formula	symmetry	method	ε1 at 633 nm
Mg3Ni2Cu3	Pmmm	ML-DFT (r2SCAN)	-7
Cu₈ZrCaAs₂P₂	No. 86	ML-DFT (r2SCAN)	8
Co₂NiMg₃	No. 123	ML-DFT (r2SCAN)	-8
AlInNi₂Fe₂Mn₂	No. 115	ML-DFT (r2SCAN)	-1
Pt₂CoY₆	No. 14	ML-DFT (r2SCAN)	-2
Rh4AgZnGa2	P4/mmm	ML-DFT (r2SCAN)	0
Hf₃In₂Mg₂	No. 12	ML-DFT (r2SCAN)	1
Ga₃AuLa₃Ge₂	No. 189	ML-DFT (r2SCAN)	1
Al₂Cu₃Ba	No. 65	ML-DFT (r2SCAN)	-5
Al₄CuPdLi₂	No. 38	ML-DFT (r2SCAN)	1
Bi₃AgMg₁₂	No. 123	ML-DFT (r2SCAN)	-16
Ba2GaCuZn	P21/m	ML-DFT (r2SCAN)	-4
Zn₂Mn₂Rh	No. 65	ML-DFT (r2SCAN)	-1
YNi3Cu9	C2/m	ML-DFT (r2SCAN)	-7
Al₄RhY₃	No. 59	ML-DFT (r2SCAN)	-1
Ca₈Si₂Au	No. 12	ML-DFT (r2SCAN)	0
Cu₆AgIr	No. 123	ML-DFT (r2SCAN)	-11
AuAgFe	No. 63	ML-DFT (r2SCAN)	-10
Zn₃AsP₂Pt₃	No. 12	ML-DFT (r2SCAN)	4
SnPdLaGe	No. 63	ML-DFT (r2SCAN)	0
WCuFe₆In₂MnTi	No. 6	ML-DFT (r2SCAN)	0
YNbAl	P4/nmm	ML-DFT (r2SCAN)	0
ZnIr₂Zr	No. 225	ML-DFT (r2SCAN)	-3
In₄Al₃PdBa₂	No. 115	ML-DFT (r2SCAN)	-3